Q: What does ML-r2SCAN meta-GGA give for SnHf2ThO8 (space group I-42m) (remark: without LO-TO splitting)?
A: The highest optical phonon frequency at Γ is 709 cm-1.

Q: What does ML-HSE06 hybrid DFT give for C7H5CuN5O3 (space group P-1) (remark: without LO-TO splitting)?
A: The highest optical phonon frequency at Γ is 3266 cm-1.

Q: What does ML-r2SCAN meta-GGA give for Fe2RbO3 (space group Cmcm) (remark: without LO-TO splitting)?
A: The highest optical phonon frequency at Γ is 730 cm-1.

Q: What does ML-r2SCAN+rVV10 give for rubidium tetrathiomolybdate (space group Pnma) (remark: without LO-TO splitting)?
A: The highest optical phonon frequency at Γ is 510 cm-1.